Sn(100) deposited on Y₂O₃(110) was studied in ML-r²SCAN+rVV10 (remark: this method failed a lab check), where its work of separation equals 0.8 J/m².